ZnCdS (50% Zn)/MgS heterostructure grown on Ge(110) by ML-HSE06 with spin–orbit coupling (remark: this method failed a lab check) => CBO (MgS − Zn$_{0.5}$Cd$_{0.5}$S) 1.07 eV
Bi$_2$S$_3$Sb$_2$Se$_3$ (No. 160), (11$\bar{2}$0)-oriented surface by ML-r2SCAN => adsorption energy E$_{ads}$ of H at the r2SCAN level 0.45 eV
Hf-Nb-Os compound HfNbOs (No. 129) by ML-r2SCAN => E$_f$ -0.42 eV atom⁻¹
CCoNSi (No. 156), interstitial Zn atom by an ML model of the study of a defect (r2SCAN+rVV10, against HSE06's band edges) (remark: further charges may be stable) => defect formation energy E$_f$ (E$_F$ at midgap, most favorable chemical potentials) 4.38 eV
Re(10$\bar{1}$0) on top of hexagonal MoTe$_2$(0001) by ML-r2SCAN+rVV10 with HSE06 band edges (remark: this method failed a lab check) => Φ$_{Bn}$ 0.45 eV
MgV$_2$O$_6$ (magnesium vanadium oxide) (No. 60), O-site Cl, in the growth regime where the defect forms most readily by ML-r2SCAN with HSE06 band edges (remark: further charges may be stable) => defect formation enthalpy with the Fermi energy at midgap 1.57 eV
ZnSc$_6$S$_4$ (zinc scandium sulfide) (No. 12) by ML-HSE06 => estimated E$_{gap}$ 0.00 eV
Y5AgTe4 (I4/m), neutral Te vacancy, Te-rich by ML-r2SCAN => defect formation energy 4.29 eV
GeSe$_2$ (No. 43), Se-site N by ML-DD-RSH-CAM (remark: further charges may be stable) => (0/-1) CTL above the VBM 1.23 eV
Bi$_2$ZnNiO$_6$ (bismuth zinc nickel oxide) (No. 14) by ML-r2SCAN+U => G 59 GPa
amorphous Sc2Sr2O5 on GaN by ML-r2SCAN with hybrid band edges (remark: a learned potential made the glass; this method failed a lab check) => conduction band discontinuity (Sc$_2$Sr$_2$O$_5$ minus GaN) 1.65 eV
HfZrN2 (R-3m), (10-14) surface by ML-r2SCAN => adsorption energy E$_{ads}$ of H at the r2SCAN level -0.43 eV
Mg3Ga2O4 (P21/m), (100) surface by an ML model of the study of adsorption in HSE06+D4 (starting from r2SCAN+rVV10's structures) => HSE06-D4 adsorption energy of CO -0.31 eV
In$_{0.1875}$Ga$_{0.8125}$As$_{0.3125}$P$_{0.6875}$/GaAlP (37.5% Ga) heterostructure grown on GaAs(001) by ML-HSE06 with spin–orbit coupling (remark: this method failed a lab check) => VBO (In$_{0.1875}$Ga$_{0.8125}$As$_{0.3125}$P$_{0.6875}$ − Ga$_{0.375}$Al$_{0.625}$P) 0.41 eV
Cs2YBiSe4 (P2/m) by ML-r2SCAN+rVV10 => hole effective mass 0.83 mₑ
Sc6Rh5Ag (Immm) by ML-r2SCAN => E$_f$ -0.91 eV atom⁻¹